Machine-learning estimates, not calculations

* ZrPtGe(101)/Cu2HgGeS4(110) interface: surrogate r2SCAN+rVV10 (remark: this method failed a lab check: work of separation) interface separation energy 1.8 J/m²